Estimated by a model fitted to DFT

Task: estimate the ML-predicted r2SCAN+rVV10 result for P6/mmm LaGa2(0001) on I4/mmm Bi2O2Se(103) (remark: this method failed a lab check: work of separation).
Answer: work of separation 2.71 J/m²

Q: What does ML-predicted r2SCAN+rVV10 give for tetragonal MnGa(001) grown on B2 TbMg(100)?
A: The work of separation is 3.02 J/m².

Q: What does ML-predicted r2SCAN+rVV10 give for Na(110) bonded to Si-terminated W5Si3(110) (remark: this method has passed no lab check, and failed one on pairs that react)?
A: The work of separation is 1.29 J/m².

Task: estimate the ML-predicted r2SCAN+rVV10 result for Be(0001) on La2SiO5(−101) (X1 oxyorthosilicate structure) (remark: this method failed a lab check: a work of adhesion's change between two substrates).
Answer: work of separation 0.99 J/m²

Q: What does ML-predicted r2SCAN+rVV10 give for hexagonal PdTe(0001) grown on TaN(10-10) (P-62m)?
A: The work of separation is 2.87 J/m².

Task: estimate the ML-predicted r2SCAN+rVV10 result for tetragonal BiOI(001) grown on hexagonal Si3N4(10-10).
Answer: work of separation 0.44 J/m²

Task: estimate the ML-predicted r2SCAN+rVV10 result for C2/m TiO(001) on F-43m BeSe(110) (remark: this method failed a lab check: work of separation).
Answer: work of separation 1.22 J/m²

Q: What does ML-predicted r2SCAN+rVV10 give for rhombohedral Ba2BiSbO6(10-14) grown on cubic BaF2(110)?
A: The work of separation is 0.62 J/m².

Task: estimate the ML-predicted r2SCAN+rVV10 result for Pm-3m TbZn(111) on P-3m1 CaCd2P2(0001) (remark: this method failed a lab check: work of separation).
Answer: work of separation 1.84 J/m²

Q: What does ML-predicted r2SCAN+rVV10 give for hexagonal Cr2AlC(0001) grown on orthorhombic SrCaGe(100) (remark: this method failed a lab check: work of separation)?
A: The work of separation is 1.29 J/m².

Task: estimate the ML-predicted r2SCAN+rVV10 result for monoclinic CoGe(110) grown on tetragonal TiAl3(001).
Answer: work of separation 3.7 J/m²

Task: estimate the ML-predicted r2SCAN+rVV10 result for I4/mmm Pt2Si(100) on Fm-3m KH(110) (remark: this method failed a lab check: work of separation).
Answer: work of separation 1.16 J/m²

Q: What does ML-predicted r2SCAN+rVV10 give for cubic TiNiSn(110) grown on cubic SrMnO3(110)?
A: The work of separation is 2.83 J/m².

Task: estimate the ML-predicted r2SCAN+rVV10 result for rhombohedral Ti5Al2C3(0001) grown on L21 Co2MnAl(111).
Answer: work of separation 4.85 J/m²

Q: What does ML-predicted r2SCAN+rVV10 give for trigonal Ta2C(10-10) grown on hexagonal Ho(10-10)?
A: The work of separation is 4.57 J/m².

Task: estimate the ML-predicted r2SCAN+rVV10 result for cubic FeRh(100) grown on cubic SnF3(100) (remark: this method failed a lab check: work of separation).
Answer: work of separation 1.96 J/m²